formula	space group	case	theory	remark	result
Na2InCr2S6 (sodium indium chromium sulfide)	C2/m	-	ML-DFT (r2SCAN)	-	ΔH_f -1.05 eV atom⁻¹
amorphous Ca37Al34Si29 oxide	-	-	ML-r²SCAN+rVV10	a learned potential made the glass	ΔE_form -3.24 eV atom⁻¹
Al0.3125Ga0.6875As/Al0.125Ga0.875As0.5Sb0.5 on In0.375Ga0.625As(001)	-	-	ML-HSE06 + SOC	this method failed a lab check	conduction band offset ΔE_c (positive if lower in Al0.3125Ga0.6875As) 0.10 eV
Y2BiInS6 (yttrium bismuth indium sulfide)	Ibca	-	ML-hybrid DFT (HSE06)	-	optical dielectric constant 6.74
Si14NiSn	Amm2	-	ML-DFT (r2SCAN)	-	ΔH_f 0.07 eV atom⁻¹
PrNiP (praseodymium nickel phosphide)	C2/m	-	ML-DFT (r2SCAN)	-	electron-phonon resistivity at 300 K 68 uOhm cm
MgNi2AsO6	P1	-	ML-r²SCAN+U	-	B_0 186 GPa
Sc3HfTaGeFe8Sb	P3m1	-	ML-DFT (r2SCAN)	-	estimated band gap 0.00 eV
Lu3Si5 on AlSb(001)	-	-	ML-DFT (r2SCAN)	-	areal energy density of the interface 0.45 J/m2
(GeO)2(PtO3)2·5H2O	C2/c	-	ML-r²SCAN+U+rVV10	-	effective mass (holes) 5.8 m0
film of Ti3Sb on SiO2	-	-	ML-DFT (r2SCAN)	a learned potential made the glass; this method failed a lab check	metal gate effective work function 4.01 eV
monolayer WS2 on PdBi2	-	-	ML-r²SCAN+rVV10	-	W_ad (unrelaxed) 0.34 J/m2
film of TcTi on Al2O3, with 7 interfacial O atoms per nm²	-	-	ML-DFT (r2SCAN)	a learned potential made the glass	W_sep (unrelaxed) 2.70 J/m2
In0.875Al0.125P/InAs0.375P0.1875Sb0.4375 on GaAs(001)	-	-	ML-HSE06 + SOC	this method failed a lab check	conduction band offset ΔE_c (positive if lower in In0.875Al0.125P) -0.45 eV
TaIr3–β-Ga2O3(001) interface	-	-	ML-DFT (r2SCAN)	-	areal energy density of the interface 2.20 J/m2
Ca2In5Sn12Ir5 intermetallic	P-1	-	ML-DFT (r2SCAN)	-	plasma energy 2.26 eV
NaSr2Zr4NbO13	P-1	-	ML-hybrid DFT (HSE06)	without LO-TO splitting	highest phonon wavenumber at q = 0 (without LO–TO splitting) 828 cm-1
lanthanum oxyorthosilicate	P-1	-	ML-DFT-PBEsol	-	G 43.3 GPa
BeSiAg2GeTe5	I-42m	-	ML-r²SCAN+rVV10	-	B_0 49.1 GPa
Mg4O3S	Pmn2_1	(110) facet	ML-r²SCAN+rVV10	-	ionization energy 5.59 eV
monolayer PdSe2 supported on Ir(111)	-	-	ML-r²SCAN+rVV10 with HSE06 band edges	this method failed a lab check	barrier height Φ_Bn 1.06 eV
amorphous Zr69Fe31 oxide	-	-	ML-r²SCAN+rVV10	a learned potential made the glass	ΔE_form -3.29 eV atom⁻¹
orthorhombic Sb2S3(100)/tetragonal Cu2HgSiTe4(103)	-	-	ML-r²SCAN+rVV10	this method failed a lab check	work of separation 0.32 J/m2
Si16H22N10O10	P-1	-	ML-r²SCAN+rVV10	-	m_e* 1.82 m0
C2/c SrGeO3(11-1) on P42/nmc ZrO2(100), fit 2	-	-	ML-r²SCAN+rVV10 with HSE06 band edges	-	valence band offset ΔE_v (positive if lower in ZrO2) -0.82 eV
monolayer Bi2Se3 supported on HfN(100)	-	-	ML-r²SCAN+rVV10	-	W_ad (unrelaxed) 2.18 J/m2
Cr(110)/YAlO3(010)	-	-	ML-r²SCAN+rVV10 with HSE06 band edges	-	barrier height Φ_Bn 3.45 eV
MgCdSi2As4	I-4	(211) facet	ML-DFT (r2SCAN)	-	surface energy per unit area 0.77 J/m2
ScSn2–Si(001) interface, with Zn segregation	-	-	ML-DFT (r2SCAN)	-	areal energy density of the interface 0.59 J/m2
monolayer SnS2 supported on ZrTe2	-	-	ML-r²SCAN+rVV10	-	W_ad (unrelaxed) 0.22 J/m2
Rb2LiSrBr5	Cmc21	-	ML-r²SCAN+rVV10	-	m_e* 0.41 m0
AgZnScF6 (silver zinc scandium fluoride)	P-31c	pair of F_Sc and Sc_F antisite defects, charge: 0	ML-DFT (r2SCAN)	-	energy cost of swapping two nearby atoms 4.95 eV